These calculated values have been blurred a little, so none is exact

[approximate HSE06] polar orthorhombic HfO2, complex of Si in place of one Hf atom and a missing O atom: binding energy (positive if they attract) (Si_Hf(-2) + v_O(-1) → Si_Hf–v_O(-3)) = 1.1 eV
[approximate HSE06] diamond-cubic Ge [Fd-3m], substitutional Al on the Ge site and the Li interstitial side by side: pair binding energy at total charge 0 = -0.06 eV
[approximate HSE06] beta-Si3N4, one B atom in place of a host Si atom and substitutional B on the Si site on neighbouring sites (remark: the host may rearrange around B_Si–B_Si(0)): fixed-charge binding energy (q = 0) = 1.3 eV
[approximate HSE06] hafnon, HfSiO4, N on O's site next to interstitial H: complex binding energy for total charge 0 = 2.29 eV